* α-Ta (110)/trigonal Se (101̄0) interface: ML-r2SCAN+rVV10 (remark: this method failed a lab check) interfacial work of separation 4.39 J/m^2
* AlB2-type YSi₂ (101̄0)/cubic ZnS (111)B interface, fit 2: ML-r2SCAN+rVV10 (remark: this method failed a lab check) interfacial work of separation 1.03 J/m^2
* hexagonal Hf (0001)/cubic SrSe (100) interface, fit 2: ML-r2SCAN+rVV10 (remark: this method failed a lab check) interfacial work of separation 1.04 J/m^2
* Cmcm TiSi2(010) on Fd-3m HfW2(110): ML-r2SCAN+rVV10 (remark: this method failed a lab check) interfacial work of separation 5.06 J/m^2
* bcc Nb (100)/antifluorite Ir₂P (100) interface: ML-r2SCAN+rVV10 (remark: this method failed a lab check) interfacial work of separation 6.07 J/m^2
* R-3m TlErS2(0001) on P63mc AlN(10-10): ML-r2SCAN+rVV10 (remark: this method failed a lab check) interfacial work of separation 0.39 J/m^2
* orthorhombic Ca₂Ge (001)/defect chalcopyrite ZnAl₂Se₄ (100) interface: ML-r2SCAN+rVV10 (remark: this method failed a lab check) interfacial work of separation 1.21 J/m^2
* fcc Cu (100)/SnSe (100) (Pnma) interface: ML-r2SCAN+rVV10 (remark: this method failed a lab check) interfacial work of separation 1.19 J/m^2